{"formula": "AlAs0.25P0.3125Sb0.4375/In0.125Al0.6875Ga0.1875As0.875P0.125 heterojunction, pseudomorphic on Al0.875Ga0.125Sb(110)", "xc": "ML-HSE06 with spin–orbit coupling", "remark": "this method failed a lab check", "valence band offset (AlAs0.25P0.3125Sb0.4375 relative to In0.125Al0.6875Ga0.1875As0.875P0.125) [eV]": 0.10}
{"formula": "intermetallic Ni15OsIr2Mn2", "sg": "R-3m, rhombohedral", "xc": "ML-DFT-r2SCAN", "bulk modulus B [GPa]": 221}
{"formula": "strontium calcium aluminum sulfide SrCaAl8S14", "sg": "P-1, triclinic", "xc": "ML-r2SCAN+rVV10", "hole effective mass mh* [m0]": 2.91}
{"formula": "As2B2Fr2S11Tl2", "sg": "Pmn2_1, orthorhombic", "case": "(210) surface", "xc": "ML-r2SCAN+rVV10", "IP [eV]": 5.09}